Estimated by a model fitted to DFT

| Crystal | Space group | System | Theory | Migration barrier [eV] |
|---|---|---|---|---|
| ordered Hf0.5Zr0.5O2 | Pc | Mn_i diffusion, ordered ferroelectric, q=0 | ML-estimated HSE06 | 1.89 |
| gallium arsenide | F-43m | vacancy-assisted diffusion of substitutional Sr on Ga sites, zinc-blende, q=-4 | estimated r2SCAN | 2.38 |
| aluminum arsenide | F-43m | La_i diffusion, zinc-blende, q=+3 | ML-predicted r2SCAN | 1.64 |
| HfSiO4 | I41/amd | Ar migration by the interstitial mechanism, zircon-type, charge 0 | surrogate r2SCAN | 0.15 |
| copper | Fm-3m | vacancy-assisted diffusion of substitutional Y on Cu sites, fcc | estimated r2SCAN | 1.02 |
| Nb | Im-3m | Ca migration by the vacancy mechanism, bcc, on Nb's site, paired with a vacancy of Nb | ML-r2SCAN | 1.18 |
| lanthanum oxide | P-3m1 | vacancy-assisted diffusion of substitutional P on La sites, hexagonal, q=-1 | estimated HSE06 | 2.34 |
| Al2O3 | R-3c | Sb migration by the interstitial mechanism, corundum, charge 0 | estimated r2SCAN | 1.6 |